# A fitted model's guesses for materials that may not exist (not simulated directly)

La6Ga2NF (space group Amm2, No. 38) by ML-HSE => predicted VBM–CBM gap 0.00 eV
K9VAg3As3O16 (space group P2, No. 3) by ML-r²SCAN (remark: without LO-TO splitting) => ω_max(Γ) 867 1/cm
Zn2PdO4 (space group I4_1/acd, No. 142), oxygen vacancy migration, ion charge: -2, path: the easiest by ML-r2SCAN+U on a learned potential's paths => diffusion barrier 1.27 eV
Hg4BeSe5 (space group I-4), interstitial H by an ML model of the study of a defect (r2SCAN+rVV10, against HSE06's band edges) (remark: further charges may be stable) => ΔEf of the defect at midgap under optimal growth conditions for its formation 0.88 eV
TiRhZn (space group P-62m, No. 189) by ML-r²SCAN => Drude plasma energy ħΩ_p 2.60 eV
Mg2NiAg (space group P4/mmm), (100) surface by ML-r²SCAN => work function Φ 3.74 eV
Sr3Y2P4 (space group C2/c, No. 15), T = 300 K by ML-r²SCAN => monoisotopic lattice thermal conductivity 1.82 W/(m K)
BaSm2Se4 (space group Pnma, No. 62) by ML-r2SCAN+rVV10 => CBM effective mass 0.49 m_0